Surrogate-model predictions for possibly hypothetical materials (not first-principles results).

| Compound | Theory | Remark | Gravimetric density [g/cc] |
|---|---|---|---|
| a-(In2O3)0.59(Al2O3)0.41 | ML-r²SCAN+rVV10 | a learned potential made the glass | 5.52 |
| a-(SiO2)0.734(La2O3)0.19(P2O5)0.076 | ML-r²SCAN+rVV10 | a learned potential made the glass | 3.70 |